Neural-network predictions for real and hypothetical materials (not first-principles results).

[ML-r²SCAN] monoclinic PtAuP (C2/m, #12): imaginary part of the interband dielectric function at 1.5 eV = 21.7